Ti5Si4 (001) [P4_12_12]/YSb (100) [Fm-3m]; ML-r²SCAN+rVV10; Φ(Ti5Si4) − Φ(YSb) -0.26 eV
YNi2 (110) [Fd-3m]/Cu (110) [Fm-3m]; ML-r²SCAN+rVV10; Φ(YNi2) − Φ(Cu) -0.60 eV
Fd-3m LaRh2(110) on Ccce AuSn4(010); ML-r²SCAN+rVV10; Φ(LaRh2) − Φ(AuSn4) -0.57 eV
Hf3Te2 (001) [I4/mmm]/YSi2 (103) [I4_1/amd], fit 2; ML-r²SCAN+rVV10; Φ(Hf3Te2) − Φ(YSi2) -0.11 eV
YSi2 (001) [I4_1/amd]/Ti5Te4 (100) [I4/m], fit 4; ML-r²SCAN+rVV10; Φ(YSi2) − Φ(Ti5Te4) 0.73 eV
I-4 Ni3P(110) on Imma BaAg2(011); ML-r²SCAN+rVV10; Φ(Ni3P) − Φ(BaAg2) 2.56 eV
NiAl (110) [Pm-3m]/CuS2 (100) [Pa-3]; ML-r²SCAN+rVV10; Φ(NiAl) − Φ(CuS2) -0.43 eV
Ir (110) [Fm-3m]/MoB (001) [I4_1/amd]; ML-r²SCAN+rVV10; Φ(Ir) − Φ(MoB) 0.46 eV
P21/m TaS3(10-1) on P63/mmc Co(10-10); ML-r²SCAN+rVV10; Φ(TaS3) − Φ(Co) 0.19 eV
LaGa2 (0001) [P6/mmm]/MgPd (110) [Pm-3m]; ML-r²SCAN+rVV10; Φ(LaGa2) − Φ(MgPd) -0.09 eV
BaAg5 (0001) [P6/mmm]/TiAlN2 (110) [P4/mmm] [rock salt (100)], fit 3; ML-r²SCAN+rVV10; Φ(BaAg5) − Φ(TiAlN2) 1.65 eV
PdSi (011) [Pnma]/NiSi2 (111) [Fm-3m]; ML-r²SCAN+rVV10; Φ(PdSi) − Φ(NiSi2) 0.15 eV